ML-r2SCAN+rVV10 and r2SCAN predicts that Ag2GeSe2O (Cmc21, orthorhombic) has a maximum polar LO phonon wavenumber of 684 1/cm.
ML-r2SCANh, of the electrons alone, at long wavelengths gives Mg4O(AsO4)2 (P21/c, monoclinic) a refractive index of 1.663.
ML-r2SCAN+rVV10 and r2SCAN gives SnP3O9 (P312) a maximum polar LO phonon wavenumber of 1351 1/cm.
ML-r²SCAN predicts that LiMn2Co3PS4 (Pm, monoclinic) has a minimum plasma energy ħω_p of 0.35 eV.
ML-r²SCAN gives Cs3Y3(TlO3)4 (P63mc) a mdh* of 6.5 m₀.
ML-r2SCAN + SOC predicts that KRb3Li2Po3F18 (P3, trigonal) has a valence-band spin splitting Δv of 2.27 meV.
ML-r2SCAN+rVV10 predicts that Li8Gd3Sc4AlTe16 (Pc, monoclinic) (evaluated at temperature T = 300 K) has a heat-capacity-weighted relative anharmonic linewidth (% of phonon frequency) of 3.37.
ML-r²SCAN predicts that As12P15N5 (R3m) has an average longitudinal optical (LO) phonon energy of 49.9 meV.
ML-r2SCAN+rVV10 gives PrHo4VTe3Se5 (Pm, monoclinic) a reflectance at 550 nm of 26.4 %.
ML-r²SCAN predicts that Pd3Sn (C2/m, monoclinic) has a figure of merit ρ0λ of 29.9 ×10⁻¹⁶ Ω m².
ML-HSE gives CuRh(SGe4)2 (P4/m) a mean atomic volume of 19.6 Å³/atom.
ML-r2SCAN+rVV10 predicts that C12H22Sn2 (P21/c, monoclinic) has a C12 of 7 GPa.
ML-r²SCAN predicts that AlTi2V2S8 (Imm2, orthorhombic) has a Ranganathan–Ostoja-Starzewski anisotropy index of 0.245.
ML-r²SCAN predicts that SrIrGeAs2 (I-4m2, tetragonal) has a volume dependence of the magnetic moment, ∂ln m/∂ln V of 2.05.
ML-r²SCAN gives Sr2MgFe4Si3 (P-4m2, tetragonal) a reflectance at the dip of 42.7 %.
ML-r²SCAN predicts that BeZnSn2As4 (I-42m, tetragonal) has a Fröhlich coupling constant α for electrons of 0.066.